Properties predicted by machine learning for materials that may not exist:

Formula, Functional, Remark, Result
P4/nmm PrOBr(001) on P4/nmm WO3(001), ML-r2SCAN+rVV10 with HSE06 band edges, 4f levels left out, valence offset (film less substrate) 1.07 eV
amorphous Al0.7La0.3O0.91N0.39 on GaSb, ML-r2SCAN with hybrid band edges, a learned potential made the glass; this method failed a lab check, electron barrier 1.97 eV